Estimates, from a fitted model

# ML-estimated fundamental gap [eV]
In1.7Er0.3O3: 3.55
TlMn2F5 (I4/mcm): 5.18
Ge0.74Ca0.26Se: 1.34
NaGaHg2Te4 (I-42m): 0.82
Ba2BN2Cl: 3.50
Al0.83Ga1.17O3: 5.91
ZnS4P2F4: 4.25
Bi0.24As1.76Se3: 1.44